Q: What does ML-r²SCAN give for La5Au3 [P63/mcm]?
A: The Im ε_inter at ħω = 2 eV is 16.